Estimates for ideal, clean interfaces

FeS2(100) deposited on CsPbCl3(100) by estimated r2SCAN+rVV10 -> work per unit area to separate the interface into two free surfaces 0.61 J/m^2
Nb(110) deposited on SrWO4(101) by estimated r2SCAN+rVV10 (remark: this method failed a lab check: work of separation) -> work per unit area to separate the interface into two free surfaces 0.98 J/m^2
Al(111) deposited on YSi(001) by estimated r2SCAN+rVV10 -> work per unit area to separate the interface into two free surfaces 1.71 J/m^2
Cmcm NbB(010) on Pnma GeS(100) by estimated r2SCAN+rVV10 (remark: this method failed a lab check: work of separation) -> work per unit area to separate the interface into two free surfaces 2.67 J/m^2
BaS3(001) deposited on RbCaF3(100) by estimated r2SCAN+rVV10 -> work per unit area to separate the interface into two free surfaces 0.35 J/m^2
Fm-3m Co2FeGa(100) on P6422 TaSi2(10-10) by estimated r2SCAN+rVV10 -> work per unit area to separate the interface into two free surfaces 4.52 J/m^2
YRh2(111) deposited on Rb2S(111) by estimated r2SCAN+rVV10 (remark: this method failed a lab check: work of separation) -> work per unit area to separate the interface into two free surfaces 1.28 J/m^2
YNbO4(22-1) deposited on GeSb2Te4(0001) by estimated r2SCAN+rVV10 -> work per unit area to separate the interface into two free surfaces 0.34 J/m^2
TaSi2(0001) deposited on KYS2(0001) by estimated r2SCAN+rVV10 (remark: this method failed a lab check: work of separation) -> work per unit area to separate the interface into two free surfaces 0.28 J/m^2
CaCd2As2(0001) deposited on CaCd2P2(10-11) by estimated r2SCAN+rVV10 -> work per unit area to separate the interface into two free surfaces 0.93 J/m^2
cubic C(111) deposited on LaBr3(10-10) by estimated r2SCAN+rVV10 -> work per unit area to separate the interface into two free surfaces 0.4 J/m^2
NiAl(110) deposited on InAs(110) by estimated r2SCAN+rVV10 (remark: this method failed a lab check: work of separation) -> work per unit area to separate the interface into two free surfaces 1.32 J/m^2
Nb3Ge(100) deposited on SrMnO3(100) by estimated r2SCAN+rVV10 (remark: this method failed a lab check: work of separation) -> work per unit area to separate the interface into two free surfaces 4.2 J/m^2
NbSi2(10-11) deposited on WN(0001) by estimated r2SCAN+rVV10 -> work per unit area to separate the interface into two free surfaces 5.09 J/m^2
SrHg(110) deposited on SrHfO3(010) by estimated r2SCAN+rVV10 (remark: this method failed a lab check: work of separation) -> work per unit area to separate the interface into two free surfaces 1.15 J/m^2
Ba3P2O8(0001) deposited on LiBr(110) by estimated r2SCAN+rVV10 -> work per unit area to separate the interface into two free surfaces 0.27 J/m^2
PaIr3(110) deposited on InGaO3(11-20) by estimated r2SCAN+rVV10 (remark: this method failed a lab check: work of separation) -> work per unit area to separate the interface into two free surfaces 3.01 J/m^2
Mg(10-10) deposited on TbMg(110) by estimated r2SCAN+rVV10 -> work per unit area to separate the interface into two free surfaces 1.43 J/m^2
PdCoO2(01-15) deposited on ThNi2(10-10) by estimated r2SCAN+rVV10 -> work per unit area to separate the interface into two free surfaces 3.72 J/m^2
Si(100) deposited on LaGaO3(100) by estimated r2SCAN+rVV10 -> work per unit area to separate the interface into two free surfaces 2.35 J/m^2
trigonal GeO2(10-10) deposited on BiGaO3(010) by estimated r2SCAN+rVV10 -> work per unit area to separate the interface into two free surfaces 1.37 J/m^2
ZrGe(001) deposited on Rh(100) by estimated r2SCAN+rVV10 -> work per unit area to separate the interface into two free surfaces 4.18 J/m^2
P-3m1 Rb2PtC2(10-10) on Fm-3m YN(100) by estimated r2SCAN+rVV10 -> work per unit area to separate the interface into two free surfaces 0.24 J/m^2
Ag3Sn(100) deposited on TbHg(111) by estimated r2SCAN+rVV10 -> work per unit area to separate the interface into two free surfaces 1.93 J/m^2
P4/mmm MnPd(101) on Cmcm ZrSi2(021) by estimated r2SCAN+rVV10 -> work per unit area to separate the interface into two free surfaces 3.07 J/m^2
Na(100) deposited on MgAu(110) by estimated r2SCAN+rVV10 -> work per unit area to separate the interface into two free surfaces 0.95 J/m^2
P63/mmc Ru(0001) on I41md TaP(103) by estimated r2SCAN+rVV10 -> work per unit area to separate the interface into two free surfaces 4.02 J/m^2
P42/mnm TaO2(110) on I41/a ZrGeO4(001) by estimated r2SCAN+rVV10 (remark: this method failed a lab check: work of separation) -> work per unit area to separate the interface into two free surfaces 1.23 J/m^2
V6Si5(010) deposited on KI(100) by estimated r2SCAN+rVV10 (remark: this method failed a lab check: work of separation) -> work per unit area to separate the interface into two free surfaces 0.47 J/m^2
P-3m1 Ta2C(0001) on Fm-3m ScB12(110) by estimated r2SCAN+rVV10 -> work per unit area to separate the interface into two free surfaces 5.04 J/m^2
NdGa2(10-11) deposited on ScRh3(100) by estimated r2SCAN+rVV10 -> work per unit area to separate the interface into two free surfaces 4.18 J/m^2
Ni2Si(100) deposited on Ba4As2O(001) by estimated r2SCAN+rVV10 (remark: this method failed a lab check: work of separation) -> work per unit area to separate the interface into two free surfaces 1.95 J/m^2